Machine-learning estimates, not calculations

Mg(0001) on top of MoO2(100) (tugarinovite structure) | ML-predicted r²SCAN+rVV10 (remark: this method has passed no lab check, and failed one on pairs that react) | reversible work per unit area to separate the interface into two free surfaces 1.87 J/m²
Ir(001) on top of CoSi(001) (FeSi structure) | ML-predicted r²SCAN+rVV10 (remark: this method has passed no lab check, and failed one on pairs that react) | reversible work per unit area to separate the interface into two free surfaces 4.66 J/m²
cubic ScPt(110) with a rhombohedral Pt2Te3(0001) overlayer | ML-predicted r²SCAN+rVV10 | work per unit area to separate the interface into two free surfaces 1.3 J/m²
Pm-3m TbZn(110) on Fm-3m Co2FeSi(110) | ML-predicted r²SCAN+rVV10 | work per unit area to separate the interface into two free surfaces 3.07 J/m²
P-4m2 CdZnTe2(112) [zincblende (110)] on R-3m RbTmS2(10-14) | ML-predicted r²SCAN+rVV10 | work per unit area to separate the interface into two free surfaces 0.43 J/m²
tetragonal CoPt(001) with an orthorhombic TiSi(001) overlayer | ML-predicted r²SCAN+rVV10 | work per unit area to separate the interface into two free surfaces 4.14 J/m²
cubic Rb2Se(111) with a cubic BaF2(111) overlayer | ML-predicted r²SCAN+rVV10 | work per unit area to separate the interface into two free surfaces 0.19 J/m²
hexagonal NbSi2(0001) with a cubic PrMg(111) overlayer | ML-predicted r²SCAN+rVV10 | work per unit area to separate the interface into two free surfaces 2.62 J/m²
monoclinic TaAs2(20-1) with a tetragonal NbTe4(100) overlayer | ML-predicted r²SCAN+rVV10 | work per unit area to separate the interface into two free surfaces 0.65 J/m²
tetragonal CdSiAs2(110) with an orthorhombic Pd7Se4(110) overlayer | ML-predicted r²SCAN+rVV10 (remark: this method failed a lab check: work of separation) | work per unit area to separate the interface into two free surfaces 1.61 J/m²
tetragonal In(101) with a trigonal ZrTe2(0001) overlayer | ML-predicted r²SCAN+rVV10 | work per unit area to separate the interface into two free surfaces 0.5 J/m²
cubic Na2Te(111) with a cubic BaNbO3(111) overlayer | ML-predicted r²SCAN+rVV10 (remark: this method failed a lab check: work of separation) | work per unit area to separate the interface into two free surfaces 0.6 J/m²
orthorhombic P2O5(100) with a trigonal Ba3MgNb2O9(11-20) overlayer | ML-predicted r²SCAN+rVV10 | work per unit area to separate the interface into two free surfaces 1.2 J/m²
Im-3m K(111) on P63/mmc Ti2AlN(0001) | ML-predicted r²SCAN+rVV10 | work per unit area to separate the interface into two free surfaces 1.09 J/m²
P6/mmm AlB2(10-11) on P-31c Ti6O(0001) | ML-predicted r²SCAN+rVV10 | work per unit area to separate the interface into two free surfaces 4.68 J/m²
cubic Ni(111) with a tetragonal Ta2Si(101) overlayer | ML-predicted r²SCAN+rVV10 | work per unit area to separate the interface into two free surfaces 4.28 J/m²
orthorhombic Pd7Se4(100) with a cubic Co2MnSi(110) overlayer | ML-predicted r²SCAN+rVV10 | work per unit area to separate the interface into two free surfaces 2.79 J/m²
monoclinic BiSe2(10-1) with a hexagonal Tc(10-10) overlayer | ML-predicted r²SCAN+rVV10 (remark: this method failed a lab check: work of separation) | work per unit area to separate the interface into two free surfaces 2.97 J/m²
monoclinic HgCdO2(100) with an orthorhombic AlGaN2(010) [wurtzite (10-10)] overlayer | ML-predicted r²SCAN+rVV10 | work per unit area to separate the interface into two free surfaces 1.04 J/m²
tetragonal SnO(001) with a hexagonal MgTe(11-20) overlayer | ML-predicted r²SCAN+rVV10 | work per unit area to separate the interface into two free surfaces 0.22 J/m²
P63/mcm Mn5Ge3(10-10) on Pm-3m SrMg(100) | ML-predicted r²SCAN+rVV10 | work per unit area to separate the interface into two free surfaces 2.01 J/m²
cubic CsH(100) with a tetragonal CuAlS2(110) overlayer | ML-predicted r²SCAN+rVV10 | work per unit area to separate the interface into two free surfaces 0.59 J/m²
R-3m PdCoO2(01-15) on P4/nmm InBi(001) | ML-predicted r²SCAN+rVV10 | work per unit area to separate the interface into two free surfaces 1.7 J/m²
rhombohedral Y2C(0001) with a cubic Nb3Au(111) overlayer | ML-predicted r²SCAN+rVV10 | work per unit area to separate the interface into two free surfaces 2.68 J/m²
rhombohedral RhF3(10-14) with a cubic BAs(110) overlayer | ML-predicted r²SCAN+rVV10 | work per unit area to separate the interface into two free surfaces 2.45 J/m²
monoclinic NbSb2(10-1) with a cubic YPt2(111) overlayer | ML-predicted r²SCAN+rVV10 | work per unit area to separate the interface into two free surfaces 2.43 J/m²
tetragonal YSi2(001) with a hexagonal MoN(10-10) overlayer | ML-predicted r²SCAN+rVV10 | work per unit area to separate the interface into two free surfaces 2.78 J/m²
P63/mmc Lu(10-11) on Pm-3n V3Ge(100) | ML-predicted r²SCAN+rVV10 | work per unit area to separate the interface into two free surfaces 3.39 J/m²
cubic NdSe(100) with a tetragonal Ta2Ni(110) overlayer | ML-predicted r²SCAN+rVV10 | work per unit area to separate the interface into two free surfaces 2.65 J/m²
Mo(110) on top of TaB(101) (CrB structure) | ML-predicted r²SCAN+rVV10 (remark: this method has passed no lab check, and failed one on pairs that react) | reversible work per unit area to separate the interface into two free surfaces 4.64 J/m²
tetragonal AlInAs2(100) [zincblende (110)] with a cubic Cu3Au(110) overlayer | ML-predicted r²SCAN+rVV10 (remark: this method failed a lab check: work of separation) | work per unit area to separate the interface into two free surfaces 1.67 J/m²
4H SiC(11-20) on P4/mbm RbAlF4(001) | ML-predicted r²SCAN+rVV10 | work per unit area to separate the interface into two free surfaces 0.23 J/m²